{"formula": "NdTe(100) [Fm-3m] on top of Ca2Sn(001) [Pnma]", "xc": "ML-r2SCAN+rVV10 with HSE06 band edges", "remark": "this method failed a lab check; 4f levels left out", "electron injection barrier [eV]": 0.45}
{"formula": "zirconium diphosphide", "sg": "R-3m", "xc": "ML-DFT (r2SCAN)", "ρ(300 K) [μΩ cm]": 34.8}
{"formula": "YC6N9", "sg": "Cmcm", "case": "C and N on each other's sites, charge: 0", "xc": "ML-DFT (r2SCAN)", "site-exchange energy for two neighboring atoms [eV]": 2.01}
{"formula": "La2Sm6V3AsF4", "sg": "R-3m", "case": "(0001) surface", "xc": "ML-RPBE", "nitrogen adsorption energy calculated with the RPBE functional [eV]": -1.87}
{"formula": "junction between BaHf0.75Ti0.25O3 and NaTa0.5Sb0.5O3 on a (001) K0.5Na0.5Ta0.25Nb0.75O3 substrate", "xc": "an ML model of a dielectric-dependent hybrid + SOC", "remark": "this method failed a lab check", "CBM of NaTa0.5Sb0.5O3 relative to BaHf0.75Ti0.25O3 [eV]": 0.14}
{"formula": "Ba2SrZrO", "sg": "P42/mmc", "xc": "ML-r2SCAN+rVV10", "enthalpy of formation [eV per atom]": -1.06}
{"formula": "Si(001) contacted by LaSe, with P segregation", "xc": "ML-r2SCAN with HSE06 band edges", "remark": "this method failed a lab check", "electron injection barrier [eV]": 0.47}
{"formula": "Au3Y2La", "sg": "Cmmm", "xc": "ML-DFT (r2SCAN)", "predicted electronic band gap [eV]": 0.00}
{"formula": "1L-Bi2Se3 contacted by TaS2", "xc": "ML-r2SCAN+rVV10 with HSE06 band edges", "remark": "this method failed a lab check", "electron injection barrier [eV]": 0.47}
{"formula": "3C-SiC(001) contacted by Ti2Ga3", "xc": "ML-r2SCAN with HSE06 band edges", "remark": "this method failed a lab check", "electron injection barrier [eV]": 0.36}
{"formula": "LaDyO2S", "sg": "P3m1", "case": "temperature: 300", "xc": "ML-DFT (r2SCAN)", "isotopically pure average lattice thermal conductivity at 300 K (r2SCAN, BTE) [W/mK]": 11.3}
{"formula": "Ru6ZrP4", "sg": "P-6m2", "xc": "ML-DFT (r2SCAN)", "enthalpy of formation [eV per atom]": -0.78}
{"formula": "a-HfO2/Ir3Co interface, interfacial oxygen 2 nm⁻²", "xc": "ML-DFT (r2SCAN)", "remark": "a learned potential made the glass", "work per unit area to separate the interface without relaxation [J m-2]": 2.00}
{"formula": "WAg2CaS4", "sg": "P1", "xc": "ML-r2SCAN+rVV10", "predicted electronic band gap [eV]": 0.39}
{"formula": "Ga3Pt2RuSc3", "sg": "P-62m", "xc": "ML-DFT (r2SCAN)", "predicted electronic band gap [eV]": 0.00}
{"formula": "amorphous Hf65Ti26Ta9 oxide", "xc": "ML-r2SCAN with HSE06's shift", "remark": "a learned potential made the glass; this method failed a lab check", "predicted optical band gap E_g from the Tauc plot [eV]": 4.32}
{"formula": "AuBaF4", "sg": "I4/mcm", "xc": "ML-DFT (r2SCAN)", "bulk modulus K [GPa]": 55}
{"formula": "copper ultraphosphate", "sg": "P-1", "xc": "ML-r2SCAN and HSE06", "high-frequency relative permittivity": 2.47}
{"formula": "Nb2TaCs3O6Cl6", "sg": "Pc", "xc": "ML-DFT (r2SCAN)", "high-frequency relative permittivity": 3.61}
{"formula": "Sc2BAs3O12", "sg": "P1", "xc": "ML-hybrid DFT (HSE06)", "high-frequency relative permittivity": 2.98}
{"formula": "Sc2BiSe", "sg": "R-3m", "xc": "ML-DFT (r2SCAN)", "ρ(300 K) [μΩ cm]": 41.9}
{"formula": "a-Nb2O5 in contact with Ge", "xc": "ML-r2SCAN with hybrid band edges", "remark": "a learned potential made the glass; this method failed a lab check", "conduction band offset (Nb2O5 relative to Ge) [eV]": 1.01}
{"formula": "La5Ni5PdS20", "sg": "C2/m", "xc": "ML-hybrid DFT (HSE06)", "predicted electronic band gap [eV]": 0.46}
{"formula": "GaIn2Sc8", "sg": "C2/m", "xc": "ML-DFT (r2SCAN)", "enthalpy of formation [eV per atom]": -0.32}